Estimated by a model fitted to DFT

- Pm-3m TiRu(110) on Ia-3 Dy2O3(110): ML-estimated r²SCAN+rVV10 (remark: this method failed a lab check: work of separation) ideal work of separation 2.1 J m-2
- fcc Au (110) on a rhombohedral Ba$_2$BiSbO$_6$ (10$\bar{1}$1) substrate: ML-estimated r²SCAN+rVV10 (remark: this method failed a lab check: work of separation) ideal work of separation 0.8 J m-2
- TaN (10$\bar{1}$0) [P$\bar{6}$m2] on an orthorhombic CoGe$_2$ (110) substrate: ML-estimated r²SCAN+rVV10 ideal work of separation 1.9 J m-2
- P63/mmc Hf(10-10) on P4/mbm Ta3B2(100): ML-estimated r²SCAN+rVV10 ideal work of separation 4.6 J m-2
- D03 LaMg$_3$ (111) on a trigonal La$_2$O$_3$ (0001) substrate: ML-estimated r²SCAN+rVV10 (remark: this method failed a lab check: work of separation) ideal work of separation 1 J m-2
- Pnma IrSi(011) on P42/mnm RuO2(101): ML-estimated r²SCAN+rVV10 ideal work of separation 2.2 J m-2
- Cmcm Hf3AlN(021) on Cmcm Pd3S(001): ML-estimated r²SCAN+rVV10 ideal work of separation 3.9 J m-2
- Fm-3m Ag(100) on P6222 NbGe2(0001): ML-estimated r²SCAN+rVV10 ideal work of separation 2.1 J m-2
- cubic InAs (110) on a cubic BaS (100) substrate: ML-estimated r²SCAN+rVV10 ideal work of separation 0.4 J m-2
- hexagonal C (0001) on an orthorhombic Ta$_3$S$_2$ (010) substrate: ML-estimated r²SCAN+rVV10 ideal work of separation 0.3 J m-2
- Pnma NiSi(001) on Fm-3m CeO2(111): ML-estimated r²SCAN+rVV10 (remark: this method failed a lab check: work of separation) ideal work of separation 2.1 J m-2
- cubic ScPt$_3$ (100) on a Heusler Co$_2$FeSi (111) substrate: ML-estimated r²SCAN+rVV10 ideal work of separation 4.4 J m-2
- RuAl(110) on YB-ended YB2(11−21) (aluminium diboride structure): ML-estimated r²SCAN+rVV10 (remark: this method has passed no lab check, and failed one on pairs that react) ideal work of separation 3.9 J m-2
- α-V$_2$C (110) on a cubic LaPb$_3$ (110) substrate: ML-estimated r²SCAN+rVV10 ideal work of separation 3.2 J m-2
- cubic HoTl (110) on a hexagonal Zn (0001) substrate: ML-estimated r²SCAN+rVV10 ideal work of separation 1.6 J m-2
- I4/mcm V5Si3(110) on Pm-3m RbHgF3(110): ML-estimated r²SCAN+rVV10 (remark: this method failed a lab check: work of separation) ideal work of separation 3.2 J m-2
- tetragonal V$_5$Si$_3$ (110) on a hexagonal Ru (0001) substrate: ML-estimated r²SCAN+rVV10 ideal work of separation 5.7 J m-2
- orthorhombic ScGe (111) on a cubic NdSe (100) substrate: ML-estimated r²SCAN+rVV10 ideal work of separation 1.3 J m-2
- orthorhombic MoO$_3$ (100) on an orthorhombic LaGaO$_3$ (100) substrate: ML-estimated r²SCAN+rVV10 ideal work of separation 0.7 J m-2
- Ir (001) in contact with WSi$_2$ (101): ML-estimated r²SCAN+rVV10 (remark: this method has passed no lab check, and failed one on pairs that react) ideal work of separation 5.1 J m-2
- B2 TiTc (100) on a tetragonal GeO$_2$ (100) substrate: ML-estimated r²SCAN+rVV10 (remark: this method failed a lab check: work of separation) ideal work of separation 3.9 J m-2
- orthorhombic Pt$_3$Ge$_2$ (101) on a rhombohedral BaTiF$_6$ (10$\bar{1}$0) substrate: ML-estimated r²SCAN+rVV10 (remark: this method failed a lab check: work of separation) ideal work of separation 0.3 J m-2
- hexagonal NbN (10$\bar{1}$2) on an orthorhombic Ta$_3$S$_2$ (010) substrate: ML-estimated r²SCAN+rVV10 ideal work of separation 2 J m-2
- L10 MnPt (101) on a CsCl-type NdCd (111) substrate: ML-estimated r²SCAN+rVV10 ideal work of separation 2.9 J m-2